Formula, Space group, Functional, Surface formation energy [J/m2]
(110) cubic PbAl7 surface, "P-43m, No. 215", ML-r2SCAN, 0.68
(10-11) rhombohedral AlSeH surface, "R3m, No. 160", ML-r²SCAN+rVV10, 0.60